Surrogate-model predictions

Crystal, Space group, System, Method, Binding energy (positive if they attract) (Mg_Hf(0) + Ta_Zr(+1) → Mg_Hf–Ta_Zr(+1)) [eV]
HfZrO4 (HZO), Pc, "tantalum–magnesium defect pair (Ta(Zr)–Mg(Hf)), an ordered alloy", surrogate HSE06 hybrid DFT, 0.28